Values estimated by a neural network for possibly hypothetical materials:

With ML-DFT-r2SCAN, we obtain for Mg2Mn2V5Ga10Pd2 (space group P21/m) an elastic shear modulus of 57 GPa.
Calculations on silver sodium nitrite (space group P2₁) with ML-DFT-r2SCAN yield an elastic shear modulus of 9.7 GPa.
With ML-DFT-r2SCAN, we obtain for Al₂La₃ (space group C2/c) an elastic shear modulus of 21.1 GPa.
Calculations on magnesium pyrovanadate (space group P-3) with ML-DFT-r2SCAN yield an elastic shear modulus of 48.1 GPa.
Calculations on Ga₅Ba₂H (space group I4mm) with ML-DFT-r2SCAN yield an elastic shear modulus of 31.6 GPa.
With ML-DFT-r2SCAN, we obtain for TiCoIr6 (space group P4/mmm) an elastic shear modulus of 181 GPa.
With ML-DFT-r2SCAN, we obtain for Zr₂HfSc₆ (space group C2/m) an elastic shear modulus of 37.5 GPa.
With ML-r2SCAN+rVV10, we obtain for CdNi₁₂HgTe₁₂Pd₁₉ (space group P3m1) an elastic shear modulus of 32.7 GPa.